According to ML-r2SCAN, tetragonal Ti₅RuCr₄ intermetallic (P4/mmm) has a B0 of 123 GPa. According to ML-r2SCAN, monoclinic Cs₂BaGeCl₆ (Cm) has a shear modulus of 6.6 GPa. At the ML-r2SCAN level, monoclinic Sr₂Rh₄P₃ (strontium rhodium phosphide) (C2) shows a predicted band gap of 0.00 eV. At the ML-r²SCAN and HSE06 level, CeMo2O8 (P-3m1) shows an ε(0) of 11.9. At the ML-r²SCAN+rVV10 level, melt-quenched amorphous Ge₁₁S₄₁Se₄₈ (remark: a learned potential made the glass) shows a formation energy relative to the pure elements of 0.00 eV per atom. At the ML-r²SCAN+rVV10 level, Ir(110)/ML InSe shows an unrelaxed W_sep of 2.06 J m-2. At the ML-r²SCAN+rVV10 level, Zn(0001) on MgTiO3(10−14) (ilmenite structure) (remark: this method failed a lab check) shows a work of separation of 0.56 J m-2. According to ML-r2SCAN, the (021) surface of ScIrGa (Cmcm) has a vacuum work function of 3.43 eV. According to ML-HSE06 + spin-orbit coupling, InAs/In0.0625Al0.9375As on InAs(001) (remark: this method failed a lab check) has a conduction band offset ΔEc (positive if lower in InAs) of 0.86 eV. According to ML-r2SCAN, amorphous Sb26Te41Se33 (remark: a learned potential made the glass) has a static dielectric constant ε0 of 36.2. According to ML-r2SCAN, the (100) facet of tetragonal TcNiIn₄ intermetallic (I4/mcm) has a vacuum work function of 4.17 eV. At the ML-r²SCAN with HSE06's shift level, melt-quenched amorphous Ge₅₇Sb₁₃Se₂₁Te₉ (remark: a learned potential made the glass; this method failed a lab check) shows a predicted Tauc gap energy ET of 0.39 eV. At the ML-r2SCAN level, the (001) facet of monoclinic sodium aluminium diphosphate (P2₁/c) shows a VBM depth below vacuum of 7.54 eV. According to ML-HSE06 + spin-orbit coupling, the Si₁₋ₓGeₓ (x = 0.84375)/In₀.₀₆₂₅Al₀.₄₃₇₅Ga₀.₅As₀.₈₁₂₅P₀.₁₈₇₅ heterojunction on Si₀.₆₂₅Ge₀.₃₇₅(001) (remark: this method failed a lab check) has a valence band offset ΔEv (positive if lower in In₀.₀₆₂₅Al₀.₄₃₇₅Ga₀.₅As₀.₈₁₂₅P₀.₁₈₇₅) of 0.75 eV. According to ML-r²SCAN with HSE06 band edges, substitutional sodium on the calcium site in scheelite-type calcium selenate (remark: further charges may be stable) has an ε(0/-) − Ev of 1.40 eV. According to ML-r2SCAN, a Ta₃Ag electrode on amorphous SiO₂ (remark: a learned potential made the glass) has a rigid work of separation of 1.09 J m-2.